{"formula": "Rh(111) on Al2O3(11−20) (corundum structure)", "xc": "ML-r2SCAN+rVV10", "remark": "this method failed a lab check", "work of separation [J/m2]": 1.54}
{"formula": "Fe(110) on Mo2N(100) (anti-anatase structure)", "xc": "ML-r2SCAN+rVV10", "remark": "this method failed a lab check", "work of separation [J/m2]": 3.97}